Estimated by a model fitted to DFT

LiO(0001) grown on hexagonal GaN(0001)A was studied in ML-estimated r²SCAN+rVV10, where its work of interfacial separation equals 1.77 J/m2. CdP2(100) grown on SiGe(110) was studied in ML-estimated r²SCAN+rVV10, where its work of interfacial separation equals 1.33 J/m2. a film of Re(0001) on CeO2(110) was studied in ML-estimated r²SCAN+rVV10 (remark: this method failed a lab check: a work of adhesion's change between two substrates), where its work of separation (WoS) equals 1.82 J/m2. HfSi2(001) grown on Te2SO7(110) was studied in ML-estimated r²SCAN+rVV10 (remark: this method failed a lab check: work of separation), where its work of interfacial separation equals 1.5 J/m2. a film of Ca(111) on MgWO4(010) was studied in ML-estimated r²SCAN+rVV10 (remark: this method failed a lab check: a work of adhesion's change between two substrates), where its work of separation (WoS) equals 1.21 J/m2. BaZnOS(011) grown on MgTe(11-20) was studied in ML-estimated r²SCAN+rVV10, where its work of interfacial separation equals 0.5 J/m2. ZrB2(0001) grown on Pt(100) was studied in ML-estimated r²SCAN+rVV10, where its work of interfacial separation equals 6.73 J/m2. Within ML-estimated r²SCAN+rVV10, ZrN(100) grown on SrIn2O4(001) (remark: this method failed a lab check: work of separation) is found to have a work of interfacial separation of 2.02 J/m2. Within ML-estimated r²SCAN+rVV10, P-3m1 CaMg2Sb2(0001) on P-3m1 SrMg2Sb2(0001) is found to have a work of interfacial separation of 1.33 J/m2. WSi2(001) grown on HfSiS(001) was studied in ML-estimated r²SCAN+rVV10, where its work of interfacial separation equals 0.87 J/m2. Nb3Pt(110) grown on LaSe(100) was studied in ML-estimated r²SCAN+rVV10, where its work of interfacial separation equals 2.27 J/m2. Within ML-estimated r²SCAN+rVV10, Hf3Ge(110) grown on NbIr3(110) is found to have a work of interfacial separation of 6.44 J/m2. Within ML-estimated r²SCAN+rVV10, TiSi2(010) [Fddd] grown on cubic HfO2(111) (remark: this method failed a lab check: work of separation) is found to have a work of interfacial separation of 1.11 J/m2. Within ML-estimated r²SCAN+rVV10, LaTe(100) grown on PrCd(110) is found to have a work of interfacial separation of 1.12 J/m2. Within ML-estimated r²SCAN+rVV10, V3Sb(110) grown on YNi2(110) is found to have a work of interfacial separation of 4.43 J/m2. Pd16S7(110) grown on HgCdTe2(100) [zincblende (110)] was studied in ML-estimated r²SCAN+rVV10 (remark: this method failed a lab check: work of separation), where its work of interfacial separation equals 1.56 J/m2. Within ML-estimated r²SCAN+rVV10, Mo(111) grown on SrAu2O4(110) (remark: this method failed a lab check: work of separation) is found to have a work of interfacial separation of 4.64 J/m2. Cmc21 MoP2(010) on Pbam Y4C5(010) was studied in ML-estimated r²SCAN+rVV10, where its work of interfacial separation equals 2.56 J/m2. Within ML-estimated r²SCAN+rVV10, BaPd(010) grown on Cd2GeAs4(001) (remark: this method failed a lab check: work of separation) is found to have a work of interfacial separation of 0.93 J/m2. Within ML-estimated r²SCAN+rVV10, a film of Sc(0001) on Ta-ended TaB2(0001) (remark: this method has passed no lab check, and failed one on pairs that react) is found to have a work of separation (WoS) of 3.7 J/m2. ZrGe(010) grown on Rh2P(111) was studied in ML-estimated r²SCAN+rVV10, where its work of interfacial separation equals 3.07 J/m2. Within ML-estimated r²SCAN+rVV10, Pnma BaCl2(100) on Fm-3m CdO(100) is found to have a work of interfacial separation of 0.44 J/m2. TaSe3(10-1) grown on Mo3Ga(111) was studied in ML-estimated r²SCAN+rVV10, where its work of interfacial separation equals 2.18 J/m2. LiC(011) grown on NdS2(100) was studied in ML-estimated r²SCAN+rVV10, where its work of interfacial separation equals 0.58 J/m2.